- AgAlTe2 (space group I-42d, no. 122): ML-r2SCAN and r2SCAN+rVV10 electronic permittivity 7.63
- Cd2H10C9N4F14 (space group P21/m): ML-r2SCAN and r2SCAN+rVV10 electronic permittivity 2.30
- Sn3Mn5V2O16 (space group P-3m1): ML-HSE06 hybrid DFT electronic permittivity 4.39
- CoY2O4 (space group Fd-3m, no. 227): ML-HSE06 hybrid DFT electronic permittivity 3.74
- Cs2Cd3HfF12 (space group R-3m): ML-HSE06 hybrid DFT electronic permittivity 2.18
- Cs2Mg4GeTe10 (space group I-4, no. 82): ML-HSE06, on the structure from r2SCAN+rVV10 electronic permittivity 6.28
- Ba2H2BrCl (space group C2/m, no. 12): ML-HSE06 hybrid DFT electronic permittivity 3.28
- HgNiF4 (space group P4/mmm, no. 123): ML-r2SCAN meta-GGA electronic permittivity by r2SCAN 3.10
- Cs24Cr7MoO28 (space group P1): ML-HSE06 hybrid DFT electronic permittivity 3.18
- Cs2PbCl6 (space group Fm-3m): ML-HSE06 hybrid DFT electronic permittivity 3.00
- Ba3Se2S (space group Immm): ML-r2SCAN and r2SCAN+rVV10 electronic permittivity 4.66
- Ca4ZnO5 (space group C2/m): ML-r2SCAN meta-GGA electronic permittivity by r2SCAN 3.79
- Sr4Sb2Se (space group Pbam, no. 55): ML-HSE06 hybrid DFT electronic permittivity 7.18
- Na2TcF6 (space group P-3m1, no. 164): ML-HSE06 hybrid DFT electronic permittivity 2.22
- SrCdAl2O5 (space group C2/c): ML-HSE06 hybrid DFT electronic permittivity 3.09
- Zn3AsON3 (space group Pmn21): ML-HSE06 hybrid DFT electronic permittivity 4.85